Machine-learning estimates, not calculations

[estimated r2SCAN] Sc2O3 [Ia-3], hafnium migration by the vacancy mechanism, bixbyite, on Sc's site, paired with a vacancy of Sc, charge -2: migration barrier = 3.01 eV
[estimated r2SCAN] Si2N2O [Cmc21], interstitial Mo atoms [+3], orthorhombic: migration barrier = 0.9 eV
[ML-estimated r2SCAN] MgO, Cr interstitial carrying total charge 0, rock-salt: diffusion barrier = 0.48 eV
[ML-estimated r2SCAN] YF3 [Pnma], O migration by the vacancy mechanism, orthorhombic, on F's site, paired with a vacancy of F, charge +2: migration barrier = 0.55 eV
[ML-HSE06] zinc-blende CdTe, diffusing Hf interstitials with charge +4: rate-limiting migration barrier = 1.52 eV
[ML-predicted r2SCAN] α-Al2O3, +2 state of interstitial Cr: hopping barrier for long-range diffusion = 3.8 eV
[estimated r2SCAN] zinc-blende ZnSe, Zr_Zn bound to a nearest-neighbour Zn vacancy in charge state 0: diffusion barrier = 1.64 eV
[ML-r2SCAN] SiC, I substituting C and migrating via a C vacancy in charge state -1, 3C: rate-limiting migration barrier = 4.85 eV
[ML-estimated r2SCAN] wurtzite GaN, +1 state of the Mn interstitial: long-range migration barrier = 1.2 eV
[estimated r2SCAN] ZnTe, 0 state of Sn_Zn bound to a nearest-neighbour Zn vacancy, zinc-blende: migration barrier = 1.56 eV
[ML-estimated r2SCAN] ZnO [P63mc], Y on the Zn site paired with a Zn vacancy [-1], wurtzite: energy barrier for diffusion (excluding formation) = 1.42 eV
[ML-estimated HSE06] SnO2 [P42/mnm], Ge_int(+2), rutile: migration barrier = 1 eV